Rough figures, taken from calculations and perturbed at random.

Applied to Sn in place of Al, Ga or In at the interface of In0.5Al0.5As on In0.5Ga0.5As(001) (0.72×10¹⁴ per cm²), approximate r2SCAN gives the segregation energy from bulk In0.5Ga0.5As as 0.00 eV.
For tetragonal TiAl3(101) on a tetragonal NbO2(101) substrate (remark: this method failed a lab check: a barrier's change between two metals on one substrate), we find the approximate r2SCAN+rVV10 with HSE06 band edges ΦBp to be about 0.66 eV.
For a system consisting of the Sb-on-Si defect in atomic layer 2 (site 1, next to 4 Si atoms) of the Si/amorphous Pt0.50Si0.50 junction, sample 4, the approximate r2SCAN (VASP, relaxed, k points: 4, spin orbit: False) segregation energy E_seg from the bulk is about -1.0 eV.
The table lists the approximate HSE06 (+2/+1) double donor level above the valence band for Zn_Al–Cu_i in sapphire (aluminum(III) oxide) (remark: Zn_Al–Cu_i(+2) can rearrange into a lower defect; Zn_Al–Cu_i can rearrange into a lower defect) as 0.83 eV.
Within the approximate r2SCAN+rVV10 with HSE06 band edges approximation, the ΦBp for 1L-α-In2Se3 (octahedral In down)/Sn(100) (remark: this method failed a lab check: a barrier's change between two contacts, against spectra) takes the value 1.83 eV.
Approximate HSE06 with spin–orbit coupling barrier height for electrons going from the first layer to the second layer for AlN/In0.125Al0.75Ga0.125N on In0.0625Al0.9375N(0001): about -0.95 eV.
The predicted Em along [0 1 0] for Fe migration by the interstitial mechanism in Al2O3 (C2/m, θ-phase, charge +3, unpaired electrons: 5), using approximate HSE06, is 0.42 eV.
Note that the approximate HSE06 pairing energy for neutral pair from neutral constituents (positive if bound) for Ga_Si–Sn_Ge in zincblende Si0.5Ge0.5 (an ordered alloy) (remark: Sn_Ge(0) can rearrange into a lower defect) is about 0.07 eV.
The impurity-induced band-offset change (Ge minus Si) for substitutional Sn on Ge or Si sites at the Ge/Si(001) interface (1.69×10¹⁴ per cm²), according to approximate HSE06, is 0.00 eV.
For reference, the approximate HSE06 pairing energy for neutral pair from neutral constituents (positive if bound) for C_Ge–P_Ge in diamond-cubic germanium is -0.22 eV.
For the ΦBn of InP(100) with an Y2C overlayer (remark: this method failed its lab check), approximate r2SCAN with HSE06 band edges yields 0.28 eV.
The value we adopt for the approximate HSE06 segregation energy relative to bulk silicon of C replacing Ge or Si at the interface between Si0.5Ge0.5 and the Si(110) substrate (1.19×10¹⁴ per cm²) (remark: the alloy is an ordered stand-in) is -0.2 eV.
The short answer is that the approximate HSE06 partition energy in Si0.5Ge0.5 relative to Si for Se in place of Ge or Si at the interface of Si0.5Ge0.5 on Si(111) (1.95×10¹⁴ per cm²) (remark: the alloy is an ordered stand-in) is about -0.01 eV.
Evaluating the pairing energy for neutral pair from neutral constituents (positive if bound) for C_As–V_As in zincblende aluminium arsenide (F-43m, no. 216) with approximate HSE06 gives about 2.0 eV.
For In_Ga–P_N in alpha-gallium mononitride, the (+1/0) donor level above the valence band at the approximate HSE06 level of theory is 0.16 eV.
